# Machine-learning estimates for real and hypothetical materials (not simulated directly)

monoclinic La2HgO4 [C2/m, no. 12] by ML-r²SCAN → electron polaron mass 2.70 m_e
rhombohedral Zr6TiPbO16 [R-3m, no. 166] by ML-r2SCAN+rVV10 and r2SCAN → electron polaron mass 2.84 m_e
trigonal K2SrSiO4 [P3121, no. 152] by ML-r²SCAN → electron polaron mass 1.04 m_e
BiCoSO6 [P-31c] by ML-r2SCAN+U → electron polaron mass 2.42 m_e
monoclinic CaGaSbO5 [C2/c, no. 15] by ML-r²SCAN → electron polaron mass 0.53 m_e
monoclinic CsCoRhSe3 [P21/m, no. 11] by ML-r²SCAN → electron polaron mass 1.78 m_e
CaRhBr5 [P21/c] by ML-r²SCAN → electron polaron mass 2.84 m_e
orthorhombic In3BiTe6 [Pna21, no. 33] by ML-r2SCAN+rVV10 and r2SCAN → electron polaron mass 0.43 m_e
orthorhombic RaCdF4 [Cmc21, no. 36] by ML-r²SCAN → electron polaron mass 1.43 m_e
monoclinic La2U2In6TeS13 [Cm, no. 8] by ML-r2SCAN+rVV10 and r2SCAN → electron polaron mass 3.09 m_e
orthorhombic CdSc2S4 [Pnma, no. 62] by ML-r²SCAN → electron polaron mass 1.24 m_e
tetragonal Cs3ZnBr5 [I4/mcm, no. 140] by ML-r2SCAN+rVV10 and r2SCAN → electron polaron mass 0.81 m_e